Surrogate-model predictions

Within ML-estimated hybrid DFT (HSE06), interstitial Be next to interstitial N in diamond cubic Si [Fd-3m] is found to have a binding energy (positive if they attract) (Be_i(0) + N_i(-1) → Be_i–N_i(-1)) of 1.68 eV.
The Cl_O-Si_O complex in cubic CeO2 was studied in ML-estimated hybrid DFT (HSE06), where its binding energy (positive if they attract) (Cl_O(+1) + Si_O(-2) → Cl_O–Si_O(-1)) equals 0.66 eV.
Within ML-estimated hybrid DFT (HSE06), the Zn_In-N_i complex in zincblende InP [No. 216] is found to have a binding energy (positive if they attract) (between neutral defects) of 1.33 eV.
Ag on Ge's site next to As on Ge's site in diamond-cubic Ge [Fd-3m] was studied in ML-hybrid DFT (HSE06), where its binding energy (positive if they attract) (Ag_Ge(-2) + As_Ge(+1) → Ag_Ge–As_Ge(-1)) equals 1.01 eV.
Within estimated hybrid DFT (HSE06), the Ba_Zr-Cr_i complex in monoclinic ZrO2 is found to have a binding energy (positive if they attract) (Ba_Zr(-2) + Cr_i(+1) → Ba_Zr–Cr_i(-1)) of 0.79 eV.
The Lu_Hf-V_Hf complex in monoclinic HfO2 [No. 14] was studied in ML-predicted hybrid DFT (HSE06), where its binding energy (positive if they attract) (Lu_Hf(-1) + v_Hf(-4) → Lu_Hf–v_Hf(-5)) equals -0.67 eV.
Within surrogate hybrid DFT (HSE06), the B_Ga-Co_i complex in zincblende GaAs [No. 216] is found to have a binding energy (positive if they attract) (between neutral defects) of 0.07 eV.
Sn on Al's site next to interstitial H in wurtzite AlN [P63mc] was studied in estimated hybrid DFT (HSE06), where its binding energy (positive if they attract) (Sn_Al(-1) + H_i(-1) → Sn_Al–H_i(-2)) equals -0.09 eV.
The Sc_Ga-Cl_i complex in wurtzite GaN was studied in estimated hybrid DFT (HSE06), where its binding energy (positive if they attract) (Sc_Ga(0) + Cl_i(+1) → Sc_Ga–Cl_i(+1)) equals 0.45 eV.
The C_i-F_i complex in C [No. 227] was studied in ML-predicted hybrid DFT (HSE06), where its binding energy (positive if they attract) (C_i(+1) + F_i(-1) + h⁺ → C_i–F_i(+1)) equals 3.06 eV.
The P_C-Sn_C complex in 3C-SiC [No. 216] was studied in ML-estimated hybrid DFT (HSE06), where its binding energy (positive if they attract) (P_C(+1) + Sn_C(+1) → P_C–Sn_C(+2)) equals -0.42 eV.
Within surrogate hybrid DFT (HSE06), the N_O-V_Zr complex in ZrHfO4 [No. 7] (an ordered alloy) is found to have a binding energy (positive if they attract) (N_O(+2) + v_Zr(-1) → N_O–v_Zr(+1)) of 4.98 eV.
Within ML-estimated hybrid DFT (HSE06), the C_O-Na_Mg complex in MgO [No. 225] is found to have a binding energy (positive if they attract) (Fermi level at the valence band's top) of 2.83 eV.
Within ML-predicted hybrid DFT (HSE06), As on Al's site next to Zn on Al's site in α-Al2O3 [R-3c] is found to have a binding energy (positive if they attract) (between neutral defects) of 3.37 eV.
The C_Ga-Cu_i complex in β-Ga2O3 was studied in ML-estimated hybrid DFT (HSE06), where its binding energy (positive if they attract) (C_Ga(+1) + Cu_i(+2) → C_Ga–Cu_i(+3)) equals 0.4 eV.
Within surrogate hybrid DFT (HSE06), the C_N-Ta_B complex in c-BN is found to have a binding energy (positive if they attract) (between neutral defects) of 4.36 eV.
Within ML-predicted hybrid DFT (HSE06), the Si_In-Sr_In complex in bixbyite In2O3 [No. 206] is found to have a binding energy (positive if they attract) (Si_In(+1) + Sr_In(+1) → Si_In–Sr_In(+2)) of 0.82 eV.
Within surrogate hybrid DFT (HSE06), B on Sn's site next to interstitial F in rutile SnO2 [P42/mnm] is found to have a binding energy (positive if they attract) (B_Sn(-1) + F_i(0) → B_Sn–F_i(-1)) of 1 eV.
The N_F-K_i complex in cubic CaF2 was studied in ML-predicted hybrid DFT (HSE06), where its binding energy (positive if they attract) (between neutral defects) equals 6.46 eV.
The Li_Mo-Na_i complex in molybdenite (MoS2) [No. 194] was studied in ML-hybrid DFT (HSE06), where its binding energy (positive if they attract) (Li_Mo(-2) + Na_i(+1) → Li_Mo–Na_i(-1)) equals 1.2 eV.
Within ML-predicted hybrid DFT (HSE06), the Re_Si-Y_Si complex in α-quartz SiO2 [No. 154] is found to have a binding energy (positive if they attract) (Re_Si(0) + Y_Si(-1) → Re_Si–Y_Si(-1)) of 0.4 eV.
The Li_Si-Mg_Si complex in beta-Si3N4 [No. 176] was studied in ML-hybrid DFT (HSE06), where its binding energy (positive if they attract) (Li_Si(0) + Mg_Si(0) → Li_Si–Mg_Si(0)) equals 1.73 eV.
The Ag_Cd-Na_Cd complex in zincblende CdTe [No. 216] was studied in estimated hybrid DFT (HSE06), where its binding energy (positive if they attract) (Ag_Cd(0) + Na_Cd(-1) → Ag_Cd–Na_Cd(-1)) equals 0.07 eV.
The Be_Sn-Sc_Sn complex in tetragonal SnO was studied in ML-hybrid DFT (HSE06), where its binding energy (positive if they attract) (Be_Sn(0) + Sc_Sn(-1) → Be_Sn–Sc_Sn(-1)) equals 0.31 eV.